Predictions of a model fitted to DFT for real and hypothetical materials (not first-principles results):

## Sr2RbRuO6 in C2/m, No. 12
ML-HSE06 results
predicted band gap: 1.08 eV

## C3H5N5O in P21/c
ML-HSE06 results
predicted band gap: 4.89 eV

## SrPt(AsO4)2 in C2/m, No. 12
ML-evGW0 results
predicted band gap: 4.41 eV

## PbGe9O20 in P2/c
ML-HSE06 results
predicted band gap: 2.85 eV

## NH4SrGaP2O8 in P-1, No. 2
ML-HSE06 results
predicted band gap: 6.67 eV

## RbPaPCl8 in R-3m, No. 166
ML-HSE06 results
predicted band gap: 2.91 eV

## Na2ZnCl2F2 in C2/m, No. 12
ML-HSE06 results
predicted band gap: 6.09 eV

## Na8Bi2S in Immm, No. 71
ML-HSE06 results
predicted band gap: 0.44 eV

## V2Cr5Cu2Te6Se6 in C2/m, No. 12
ML-HSE06 results
predicted band gap: 0.00 eV

## MgZnGe2Sb4 in I-4
ML-HSE06 with spin-orbit coupling results
predicted band gap: 0.50 eV

## Cs2NaVI6 in C2/m, No. 12
ML-HSE06 results
predicted band gap: 1.83 eV

## Th2COTe in P3m1, No. 156
ML-HSE06 results
predicted band gap: 1.33 eV

## Sc3GeN in P4/mbm, No. 127
ML-HSE06 results
predicted band gap: 0.00 eV

## Ba3La3Cu6Sb8 in R3, No. 146
ML-HSE06 results
predicted band gap: 0.00 eV

## ZnAl31As31Po in Cm, No. 8
ML-HSE06 results
predicted band gap: 1.88 eV

## Zn8Cd7Mo16GeP32 in P1, No. 1
ML-HSEsol results
predicted band gap: 0.47 eV

## Cs2Sb2(O2)F10 in P2/m
ML-HSE06 results
predicted band gap: 4.93 eV

## Li2MgSnSe3S in I-4, No. 82
ML-HSE06 results
predicted band gap: 3.02 eV

## GaS2 in Ima2, No. 46
ML-HSE06 results
predicted band gap: 2.24 eV

## Zn2TaN3 in C2/c
ML-DD-r2SCANH with spin-orbit coupling results
predicted band gap: 2.89 eV

## SrCaSmBiO6 in P-1, No. 2
ML-HSE06 results
remark: 4f levels left out
predicted band gap: 3.71 eV

## Sr6Mg3P in P2_1/c, No. 14
ML-HSE06 results
predicted band gap: 0.00 eV

## BaSmCuTe3 in Cmcm
ML-DD-r2SCANH results
remark: 4f levels left out
predicted band gap: 1.29 eV

## RaLi4Ga2Tc3H21 in Cc
ML-HSE06 results
predicted band gap: 3.12 eV

## BaGeS3 in P2_1/c, No. 14
ML-HSE06 results
predicted band gap: 3.34 eV

## Al2Zn3NiWO9 in P2/c
ML-HSE06 results
predicted band gap: 1.34 eV

## CeOs2Si2 in I4/mmm, No. 139
ML-HSE06 results
predicted band gap: 0.00 eV

## Cd5Se in C2/m, No. 12
ML-HSE06 results
predicted band gap: 0.00 eV

## FeBaO2 in R-3m, No. 166
ML-HSE06 results
predicted band gap: 2.21 eV

## Pa3AsN4 in R-3m, No. 166
ML-HSE06 results
predicted band gap: 1.23 eV

## Ba2MgZn3S3O3 in Pmn2_1, No. 31
ML-HSE06 results
predicted band gap: 3.53 eV

## Ho5Ir2Se2 in Cmce
ML-HSE06 results
remark: 4f levels left out
predicted band gap: 0.00 eV